Estimates for ideal, clean interfaces

hexagonal BeO(0001)A with a cubic TaIr3(111) overlayer; ML-r²SCAN+rVV10 (remark: this method failed a lab check: work of separation); interfacial work of separation 1.72 J/m²